ML-HSE06 predicts that a $\mathrm{W_{Nb}}$ center in hexagonal Al1 Ba2 Nb1 O6 (space group No. 186) (remark: further charges may be stable) has a (0/1−) thermodynamic transition level above the valence band edge of 4.10 eV.
ML-HSE06 predicts that V on Ti's site in Ti2TeS6 (space group C2/m) (remark: further charges may be stable) has a (0/1−) thermodynamic transition level above the valence band edge of 0.27 eV.
ML-r²SCAN with HSE06 band edges predicts that a Sb-on-Lu antisite defect in LuSbO$_4$ (space group P2/c) (remark: further charges may be stable) has a (0/1−) thermodynamic transition level above the valence band edge of 4.24 eV.
ML-r²SCAN with HSE06 band edges gives interstitial O in MgCO3 (space group R32) (remark: further charges may be stable) a (0/1−) thermodynamic transition level above the valence band edge of 3.48 eV.
ML-HSE06 gives a $\mathrm{H_{i}}$ center in monoclinic Mo1 O3 (space group No. 11) (remark: further charges may be stable) a (0/1−) thermodynamic transition level above the valence band edge of 3.30 eV.
ML-HSE06 predicts that a $\mathrm{Mg_{Ga}}$ center in hexagonal Ca3 Ga1 N3 (space group No. 176) (remark: further charges may be stable) has a (0/1−) thermodynamic transition level above the valence band edge of 0.57 eV.
ML-DD-RSH-CAM gives O on P's site in PtP2 (space group Pa-3) (remark: further charges may be stable) a (0/1−) thermodynamic transition level above the valence band edge of 1.10 eV.
ML-r²SCAN with HSE06 band edges gives a $\mathrm{C_{P}}$ center in monoclinic Li1 Mg2 P1 Sb1 (space group No. 4) (remark: further charges may be stable) a (0/1−) thermodynamic transition level above the valence band edge of 0.27 eV.
ML-r²SCAN with HSE06 band edges gives Ag vacancy in K3Li12AgO8 (space group Cc) (remark: further charges may be stable) a (0/1−) thermodynamic transition level above the valence band edge of 1.30 eV.
ML-HSE06 gives a $\mathrm{N_{Y}}$ center in hexagonal C3 N1 Y5 (space group No. 186) (remark: further charges may be stable) a (0/1−) thermodynamic transition level above the valence band edge of 0.64 eV.
ML-HSE06 gives Ti on O's site in Cs2Mo2O7 (space group P-1) (remark: further charges may be stable) a (0/1−) thermodynamic transition level above the valence band edge of 4.57 eV.
ML-HSE06 predicts that a $\mathrm{Ag_{Sb}}$ center in half-Heusler DyPtSb (remark: further charges may be stable; 4f levels left out) has a (0/1−) thermodynamic transition level above the valence band edge of 0.05 eV.
ML-r²SCAN+rVV10 with HSE06 band edges gives a $\mathrm{Se_{Mn}}$ center in orthorhombic Mn1 Se3 Zr1 (space group No. 62) (remark: further charges may be stable) a (0/1−) thermodynamic transition level above the valence band edge of 0.73 eV.
ML-DD-RSH-CAM gives H vacancy in SrH2 (space group Pnma) (remark: further charges may be stable) a (0/1−) thermodynamic transition level above the valence band edge of 4.75 eV.
ML-r²SCAN with HSE06 band edges gives a $\mathrm{N_{i}}$ center in tetragonal Be1 Ga2 N4 Si1 (space group No. 82) (remark: further charges may be stable) a (0/1−) thermodynamic transition level above the valence band edge of 3.01 eV.
ML-r²SCAN with HSE06 band edges gives a $\mathrm{Al_{Si}}$ center in orthorhombic Ba4 Mg1 N6 Si2 (space group No. 70) (remark: further charges may be stable) a (0/1−) thermodynamic transition level above the valence band edge of 0.60 eV.
ML-DD-RSH-CAM gives Te vacancy in Mg2ZnSeTe2 (space group Cmc21) (remark: further charges may be stable) a (0/1−) thermodynamic transition level above the valence band edge of 3.00 eV.
ML-r²SCAN+rVV10 with HSE06 band edges gives a $\mathrm{Te_{Hg}}$ center in monoclinic Hg1 Mg1 Te6 Zn4 (space group No. 9) (remark: further charges may be stable) a (0/1−) thermodynamic transition level above the valence band edge of 1.42 eV.
ML-HSE06 gives vanadium at the tin position in monoclinic Ag6 S8 Se4 Sn3 Zn3 (space group No. 8) (remark: further charges may be stable) a (0/1−) thermodynamic transition level above the valence band edge of 0.61 eV.
ML-r²SCAN with HSE06 band edges gives a $\mathrm{F_{S}}$ center in tetragonal S1 Se1 Zn2 (space group No. 115) (remark: further charges may be stable) a (0/1−) thermodynamic transition level above the valence band edge of 2.21 eV.
ML-r²SCAN with HSE06 band edges predicts that a $\mathrm{Al_{Ge}}$ center in triclinic Ge5 Si11 (space group No. 1) (remark: further charges may be stable) has a (0/1−) thermodynamic transition level above the valence band edge of 0.01 eV.
ML-DD-RSH-CAM predicts that a $\mathrm{Br_{Li}}$ center in rhombohedral Br8 Li3 Na5 (space group No. 166) (remark: further charges may be stable) has a (0/1−) thermodynamic transition level above the valence band edge of 4.02 eV.
ML-r²SCAN with HSE06 band edges predicts that a $\mathrm{Vac_{Cu}}$ center in cubic Cu6 Nb1 S8 V1 (space group No. 216) (remark: further charges may be stable) has a (0/1−) thermodynamic transition level above the valence band edge of 0.20 eV.
ML-HSE06 predicts that a $\mathrm{N_{O}}$ center in tetragonal Br4 O1 W1 (space group No. 79) (remark: further charges may be stable) has a (0/1−) thermodynamic transition level above the valence band edge of 0.73 eV.